Estimated by a model fitted to DFT

When the BaO-terminated BaSnO3(001)–Au(111) interface is calculated with ML-estimated r2SCAN+rVV10 (remark: this method failed a lab check: a work of adhesion's change between two substrates), the work of separation is 0.6 J m⁻². We ran ML-estimated r2SCAN+rVV10 on an orthorhombic NbB(010)/cubic MgAg(100) stack and found that its work of separation is 3.5 J m⁻². We ran ML-estimated r2SCAN+rVV10 on a C15 YRh2(110)/bcc Cr(110) stack and found that its work of separation is 4.1 J m⁻². We ran ML-estimated r2SCAN+rVV10 on a cubic TiRu(110)/tetragonal ZrSiSe(001) stack and found that its work of separation is 2 J m⁻². We ran ML-estimated r2SCAN+rVV10 on In(101) on NaTaO3(001) (orthorhombic perovskite structure) (remark: this method failed a lab check: a work of adhesion's change between two substrates) and found that its work of separation is 0.5 J m⁻². We ran ML-estimated r2SCAN+rVV10 on the Y-terminated YB2(0001)–Li(110) interface (remark: this method has passed no lab check, and failed one on pairs that react) and found that its work of separation is 1.4 J m⁻². When a L12 VRh3(110)/tetragonal CuBSe2(101) stack is calculated with ML-estimated r2SCAN+rVV10 (remark: this method failed a lab check: work of separation), the work of separation is 2.7 J m⁻². When P42/mnm SnO2(110) on F-43m Li2AgSb(100) is calculated with ML-estimated r2SCAN+rVV10, the work of separation is 1.8 J m⁻². When the B-terminated MgB2(0001)–Ga(010) interface is calculated with ML-estimated r2SCAN+rVV10 (remark: this method has passed no lab check, and failed one on pairs that react), the work of separation is 3.2 J m⁻². We ran ML-estimated r2SCAN+rVV10 on P42/mnm SnO2(101) on P3121 AlPO4(0001) and found that its work of separation is 2.3 J m⁻². We ran ML-estimated r2SCAN+rVV10 on an orthorhombic Cr3C2(001)/cubic ScPt3(111) stack and found that its work of separation is 4 J m⁻². We ran ML-estimated r2SCAN+rVV10 on a cubic C(100)/monoclinic Al2O3(100) stack and found that its work of separation is 1.2 J m⁻². We ran ML-estimated r2SCAN+rVV10 on a tetragonal FePt(100)/cubic Laves phase YPt2(110) stack and found that its work of separation is 4.3 J m⁻². We ran ML-estimated r2SCAN+rVV10 on a perovskite Ti3AlN(100)/B1 KI(110) stack (remark: this method failed a lab check: work of separation) and found that its work of separation is 0.4 J m⁻². We ran ML-estimated r2SCAN+rVV10 on a 1:2 ordered perovskite Ba3MgNb2O9(11-20)/monoclinic TiS3(001) stack and found that its work of separation is 0.4 J m⁻². When a β-Mo2N(001)/hexagonal Sr(10-10) stack is calculated with ML-estimated r2SCAN+rVV10, the work of separation is 1.7 J m⁻².